Estimates, from a fitted model

# ML-estimated C12 [gigapascals]; ML-estimated polycrystalline bulk modulus [GPa]
Y₀.₂Pd₀.₈ is 116 148
Fe5P2Sb3 is 63 126
Y₀.₈₅Sc₀.₁₅N is 86 179
Mo₃Se₅.₆₄Te₁.₃₆ is 35.3 42.7
Ni3.04Al0.88Ta0.0776Nb0.0024 is 151 182
LuCo2Ge2N is 105 167
Hf₀.₇₆Y₀.₂₄O₁.₉₀₉ (Fm3̄m, #225) is 99 183
Cs2PdBr3.61Cl0.39 is 5.9 11.3
K4TmTaCd4O10 is 59 87
Ca₀.₀₈₁Fe₂.₉₂₅Ge₀.₀₅Mg₀.₀₆₉O₁₂Si₂.₉₅V₁.₉ is 116 159
Zr₂Tb₂O₇ is 106 170
Hf0.04Zr1.96Ge is 77 123
YbTi (Im3̄m, #229) is 32.8 45.2
Cu₄FeSm₂Ge₂ (I4/mmm, #139) is 67 100
Ni₀.₈₉V₀.₁₁ is 147 201
PbMg₀.₇Nb₀.₃O₃ is 79 113